Calculated results with some random noise added

approximate HSE06 hybrid DFT gives Mg on Si's site next to vanadium (V, which isn't a vacancy) on Si's site in 4H-SiC (P63mc) an ε(0/+1) − E_v of -0.12 eV.
approximate HSE06 hybrid DFT predicts that the Sr(Zr)–Ti(Zr) complex in monoclinic ZrO2 (remark: the host may rearrange around Sr_Zr–Ti_Zr(0)) has an ε(−2/0) − E_v of 1.02 eV.
approximate HSE06 hybrid DFT gives C on O's site next to Nb on Hf's site in monoclinic HfO2 (P21/c) (remark: C_O–Nb_Hf(+5) may not be converged) an ε(+4/+5) − E_v of 2.37 eV.